# A fitted model's guesses (not simulated directly)

cubic AuZn(100) on tetragonal AgYTe$_{2}$(001) | ML-r²SCAN+rVV10 with HSE06 band edges (remark: this method failed a lab check) | electron barrier height: 0.51 eV
Pm-3m TaIr3(100) on I4/mmm Ba2ZnN2(110), fit 2 | ML-r²SCAN+rVV10 with HSE06 band edges (remark: this method failed a lab check) | electron barrier height: -0.12 eV
cubic NiAl(111) on hexagonal BN(0001) | ML-r²SCAN+rVV10 with HSE06 band edges (remark: this method failed a lab check) | electron barrier height: 2.34 eV
orthorhombic SrSn(010) on orthorhombic ZnGeN$_{2}$(010) | ML-r²SCAN+rVV10 with HSE06 band edges (remark: this method failed a lab check) | electron barrier height: 1.15 eV
AlB2-type ThNi$_{2}$(10-10) on GeC(110) [F-43m] | ML-r²SCAN+rVV10 with HSE06 band edges (remark: this method failed a lab check) | electron barrier height: 0.95 eV
Pm-3m ScPd3(110) on P-1 Mg2V2O7(001) | ML-r²SCAN+rVV10 with HSE06 band edges (remark: this method failed a lab check) | electron barrier height: 0.42 eV
P63/mmc Ti(0001) on P-4m2 Ga2AsP(100) [zincblende (110)] | ML-r²SCAN+rVV10 with HSE06 band edges (remark: this method failed a lab check) | electron barrier height: 0.83 eV
cubic TiN(100) on cubic KZnF$_{3}$(100), fit 2 | ML-r²SCAN+rVV10 with HSE06 band edges (remark: this method failed a lab check) | electron barrier height: 0.82 eV
tetragonal HfH$_{2}$(101) on tetragonal Ba$_{2}$ZrO$_{4}$(001) | ML-r²SCAN+rVV10 with HSE06 band edges (remark: this method failed a lab check) | electron barrier height: 0.26 eV
Fm-3m TiN(100) on P63mc GaN(10-10) | ML-r²SCAN+rVV10 with HSE06 band edges (remark: this method failed a lab check) | electron barrier height: 0.97 eV
cubic PtAl(100) on tetragonal CuBSe$_{2}$(110) | ML-r²SCAN+rVV10 with HSE06 band edges (remark: this method failed a lab check) | electron barrier height: 1.59 eV
orthorhombic AuSn$_{4}$(010) on hexagonal BeO(10-10) | ML-r²SCAN+rVV10 with HSE06 band edges (remark: this method failed a lab check) | electron barrier height: 5.15 eV